Machine-learning estimates, not calculations

Task: estimate the surrogate r2SCAN+rVV10 result for a film of Y (0001) on Zr-terminated CaZrO3 (010) (remark: this method failed a lab check: a work of adhesion's change between two substrates).
Answer: work of separation 1.91 J/m²

Task: estimate the surrogate r2SCAN+rVV10 result for Fm-3m Ag(111) on Fm-3m NiO(100) (remark: this method failed a lab check: work of separation).
Answer: work of separation 1.02 J/m²

Q: What does surrogate r2SCAN+rVV10 give for P6/mmm YGa2 (10-11) on top of Pnma Bi2S3 (100) (remark: this method failed a lab check: work of separation)?
A: The work of separation is 1.11 J/m².

Q: What does surrogate r2SCAN+rVV10 give for Pm-3m CoGa (110) on top of P-3m1 CaI2 (0001) (remark: this method failed a lab check: work of separation)?
A: The work of separation is 0.25 J/m².

Q: What does surrogate r2SCAN+rVV10 give for Pnma Cr3C (001) on top of I4/mmm MoSi2 (001)?
A: The work of separation is 4.79 J/m².

Task: estimate the surrogate r2SCAN+rVV10 result for Fm-3m Pt (100) on top of P6_3/mmc BaAgP (10-10) (remark: this method failed a lab check: work of separation).
Answer: work of separation 2.91 J/m²

Task: estimate the surrogate r2SCAN+rVV10 result for I-42d AgGaS2 (110) on top of Immm Sr2PdO3 (001).
Answer: work of separation 0.69 J/m²

Q: What does surrogate r2SCAN+rVV10 give for Fd-3m MgCu2 (110) on top of P6_3/mmc Ti (0001)?
A: The work of separation is 3.66 J/m².

Task: estimate the surrogate r2SCAN+rVV10 result for Pa-3 MgTe2 (100) on top of I4_1/a CaWO4 (112).
Answer: work of separation 0.72 J/m²

Task: estimate the surrogate r2SCAN+rVV10 result for R-3c Zr3O (11-23) on top of Pmmn CuTe (001).
Answer: work of separation 1.9 J/m²

Task: estimate the surrogate r2SCAN+rVV10 result for Pnnm PtGe2(010) on Im-3m Li(111).
Answer: work of separation 2.09 J/m²

Q: What does surrogate r2SCAN+rVV10 give for Fd-3m Ti2C (100) on top of Pm-3m CsCl (100) (remark: this method failed a lab check: work of separation)?
A: The work of separation is 0.88 J/m².